At the ML-r²SCAN+rVV10 level, Ag₃NbS₄ (space group P4̄3m) shows a rigidity modulus of 11.2 GPa.

At the ML-r²SCAN+U level, Se2WO5 (space group C2/c) shows a rigidity modulus of 23.4 GPa.

According to ML-r²SCAN+rVV10, CaPdSe₂ (space group Cmcm) has a rigidity modulus of 16.8 GPa.

At the ML-DFT (r2SCAN) level, LiMn₂In (space group Fm3̄m) shows a rigidity modulus of 37.7 GPa.

According to ML-DFT (r2SCAN), Li₂AcReN₄ (space group Pmn2₁) has a rigidity modulus of 34.8 GPa.

According to ML-DFT (PBEsol), Tc₃Co₄Si (space group I4/mmm) has a rigidity modulus of 108 GPa.

According to ML-DFT (r2SCAN), La₅In₃Cu₇Si₂ (space group I4/mmm) has a rigidity modulus of 32.4 GPa.

At the ML-DFT (r2SCAN) level, Ce₃Au₂Al₇ (space group R3̄m) shows a rigidity modulus of 60 GPa.